## non-crystalline SiScSrON (17.9 at.% Si, 15.4 at.% Sc, 9.4 at.% Sr, 35.6 at.% O and 21.8 at.% N)
ML-HSE06 hybrid DFT results
remark: a learned potential made the glass
estimated gap with tail states: 3.96 eV

## amorphous Sb23Te61S16
ML-r2SCAN+D3 results
remark: a learned potential made the glass
estimated gap without tail states: 0.94 eV

## non-crystalline Te-Se-As (25 at.% Se and 22 at.% As, balance Te)
ML-r2SCAN+D3 results
remark: a learned potential made the glass
estimated gap without tail states: 1.07 eV

## non-crystalline Se-S-As (15 at.% S and 12 at.% As, balance Se)
ML-HSE06 hybrid DFT results
remark: a learned potential made the glass
estimated gap without tail states: 2.29 eV

## non-crystalline SiTaON (28.5 at.% Si, 5.8 at.% Ta, 53.8 at.% O and 11.8 at.% N)
ML-HSE06 hybrid DFT results
remark: a learned potential made the glass
estimated gap with tail states: 3.66 eV

## non-crystalline SiYLaON (26.7 at.% Si, 6.3 at.% Y, 4.1 at.% La, 51 at.% O and 12 at.% N)
ML-HSE06 hybrid DFT results
remark: a learned potential made the glass
estimated gap with tail states: 4.76 eV

## amorphous As84Ti8Ta8 oxide
ML-HSE06 hybrid DFT results
remark: a learned potential made the glass
estimated gap with tail states: 4.37 eV

## non-crystalline Se-Te-As-Ge (25 at.% Te, 19 at.% As and 11 at.% Ge, balance Se)
ML-r2SCAN+D3 results
remark: a learned potential made the glass
estimated gap without tail states: 1.41 eV

## amorphous La37Cu30Al20Ta13 oxide
ML-HSE06 hybrid DFT results
remark: a learned potential made the glass
estimated gap with tail states: 4.61 eV

## amorphous Ge7Se93
ML-HSE06 hybrid DFT results
remark: a learned potential made the glass
estimated gap without tail states: 2.27 eV

## non-crystalline aluminum lanthanum tantalum silicon oxide (Al0.69La0.12Ta0.11Si0.08O1.65)
ML-HSE06 hybrid DFT results
remark: a learned potential made the glass
estimated gap with tail states: 5.33 eV

## a-Ga-Sb (17 at.% Sb, balance Ga)
ML-HSE06 hybrid DFT results
remark: a learned potential made the glass
estimated gap without tail states: 1.69 eV